Estimated by a model fitted to DFT

Compound; Symmetry; System; Functional; Remark; Result
bixbyite In2O3; -; Si on O's site next to Ti on In's site; ML-estimated HSE06; shallow levels aren't counted; +3/+1 level relative to the VBM 1.89 eV
zinc-blende cadmium(II) telluride; No. 216; vanadium hopping between interstitial positions, 2+ charge state; surrogate HSE06; -; migration barrier 1 eV